Surrogate-model predictions for real and hypothetical materials:

Q: What does ML-HSE give for nitrogen at the oxygen position in O5SrTe2 in P21/c, monoclinic (remark: further charges may be stable)?
A: The E(−1/0) - E_VBM is 1.66 eV.

Task: estimate the ML-DD-RSH-CAM result for S on Er's site in SmEr3S6 in P21/m (remark: further charges may be stable; 4f levels left out).
Answer: E(−1/0) - E_VBM 1.07 eV

Task: estimate the ML-HSE result for Sn on In's site in Ba2BiInSe5 in Cmc21 (remark: further charges may be stable).
Answer: E(−1/0) - E_VBM 1.44 eV

Q: What does ML-HSE give for Li on Ca's site in Ca6HfO8 in Fm-3m (remark: further charges may be stable)?
A: The E(−1/0) - E_VBM is 0.71 eV.

Q: What does ML-r2SCAN+rVV10 with HSE06 band edges give for oxygen at the chlorine position in RbCaCl3 (rubidium calcium trichloride) in Pnma, orthorhombic (remark: further charges may be stable)?
A: The E(−1/0) - E_VBM is 2.82 eV.

Task: estimate the ML-HSE result for boron at the silicon position in SiSe2 (silicon(IV) selenide) in Ibam, orthorhombic (remark: further charges may be stable).
Answer: E(−1/0) - E_VBM 0.72 eV

Q: What does ML-r2SCAN with HSE06 band edges give for antisite manganese on the samarium sublattice in MnO20P4Sm6 in P-1, triclinic (remark: further charges may be stable; 4f levels left out)?
A: The E(−1/0) - E_VBM is 2.12 eV.

Task: estimate the ML-HSE result for nitrogen at the sulfur position in BaGdLiS3 in Cmcm, orthorhombic (remark: further charges may be stable).
Answer: E(−1/0) - E_VBM 1.01 eV

Task: estimate the ML-r2SCAN with HSE06 band edges result for Zn on In's site in SrLaInO4 in Pca21 (remark: further charges may be stable).
Answer: E(−1/0) - E_VBM 1.10 eV

Task: estimate the ML-DD-RSH-CAM result for a vacant tellurium site in AgGaSTe in I212121, orthorhombic (remark: further charges may be stable).
Answer: E(−1/0) - E_VBM 1.30 eV

Task: estimate the ML-r2SCAN with HSE06 band edges result for magnesium at the yttrium position in BaF2O7Si2Y2 in P-1, triclinic (remark: further charges may be stable).
Answer: E(−1/0) - E_VBM 1.67 eV

Task: estimate the ML-HSE result for Li on Ni's site in Be2NiSiSe4 in I-4 (remark: further charges may be stable).
Answer: E(−1/0) - E_VBM 0.23 eV

Task: estimate the ML-r2SCAN with HSE06 band edges result for lithium at the beryllium position in BeSiN2 (beryllium silicon nitride) in Pna21, orthorhombic (remark: further charges may be stable).
Answer: E(−1/0) - E_VBM 1.12 eV

Task: estimate the ML-r2SCAN with HSE06 band edges result for a carbon self-interstitial in C15H19CuN3O2 in P-1, triclinic (remark: further charges may be stable).
Answer: E(−1/0) - E_VBM 2.69 eV

Q: What does ML-HSE give for lithium at the magnesium position in Mg3TeO6 (magnesium orthotellurate) in R-3, rhombohedral (remark: further charges may be stable)?
A: The E(−1/0) - E_VBM is 1.06 eV.

Task: estimate the ML-DD-RSH-CAM result for a vacant oxygen site in Ac2GaO6Sc in P21/c, monoclinic (remark: further charges may be stable).
Answer: E(−1/0) - E_VBM 6.15 eV

Q: What does ML-HSE give for Cr on Ge's site in Co2Ge2O7 in C2/m (remark: further charges may be stable)?
A: The E(−1/0) - E_VBM is 2.42 eV.

Task: estimate the ML-DD-RSH-CAM result for antisite aluminum on the sulfur sublattice in Al4BeS7 in Cc, monoclinic (remark: further charges may be stable).
Answer: E(−1/0) - E_VBM 3.59 eV

Task: estimate the ML-r2SCAN+rVV10 with HSE06 band edges result for carbon at the arsenic position in Al2As3K3 in P21/m, monoclinic (remark: further charges may be stable).
Answer: E(−1/0) - E_VBM 0.49 eV

Q: What does ML-HSE give for platinum at the aluminum position in Al2B2BaO7 in R32, rhombohedral (remark: further charges may be stable)?
A: The E(−1/0) - E_VBM is 3.50 eV.

Q: What does ML-HSE give for antisite titanium on the gallium sublattice in Ga2O6TiZn in Imm2, orthorhombic (remark: further charges may be stable)?
A: The E(−1/0) - E_VBM is 4.29 eV.

Q: What does ML-HSE give for nitrogen at the oxygen position in MgO2 (magnesium dioxide) in Pa-3, cubic (remark: further charges may be stable)?
A: The E(−1/0) - E_VBM is 3.30 eV.

Task: estimate the ML-r2SCAN with HSE06 band edges result for lithium at the cadmium position in BeCdS2 in Pnna, orthorhombic (remark: further charges may be stable).
Answer: E(−1/0) - E_VBM 0.51 eV

Q: What does ML-r2SCAN+rVV10 with HSE06 band edges give for antisite strontium on the radium sublattice in Ra3S4Sr in Cmmm, orthorhombic (remark: further charges may be stable)?
A: The E(−1/0) - E_VBM is 3.41 eV.

Q: What does ML-r2SCAN with HSE06 band edges give for antisite magnesium on the titanium sublattice in MgTi2O5 (magnesium dititanate) in Cmcm, orthorhombic (remark: further charges may be stable)?
A: The E(−1/0) - E_VBM is 1.31 eV.

Task: estimate the ML-r2SCAN with HSE06 band edges result for S on F's site in SrCuSF in P4/nmm (remark: further charges may be stable).
Answer: E(−1/0) - E_VBM 0.18 eV

Task: estimate the ML-HSE result for cerium at the hafnium position in HfTiO4 (hafnium titanate) in P-1, triclinic (remark: further charges may be stable).
Answer: E(−1/0) - E_VBM 3.32 eV

Q: What does ML-HSE give for antisite sulfur on the antimony sublattice in CdGa4SSb4 in I-4, tetragonal (remark: further charges may be stable)?
A: The E(−1/0) - E_VBM is 0.93 eV.

Q: What does ML-r2SCAN with HSE06 band edges give for antisite actinium on the nitrogen sublattice in AcGa2LuN6ScY in I-4, tetragonal (remark: further charges may be stable)?
A: The E(−1/0) - E_VBM is 2.38 eV.

Q: What does ML-r2SCAN with HSE06 band edges give for Se vacancy in Ca2Zn2O2SeS in P3m1 (remark: further charges may be stable)?
A: The E(−1/0) - E_VBM is 2.91 eV.

Task: estimate the ML-HSE result for F on O's site in LaRhO3 in Pnma (remark: further charges may be stable).
Answer: E(−1/0) - E_VBM 1.81 eV

Task: estimate the ML-HSE result for germanium at the gallium position in Ca3Ga2P4 in C2/c, monoclinic (remark: further charges may be stable).
Answer: E(−1/0) - E_VBM 1.32 eV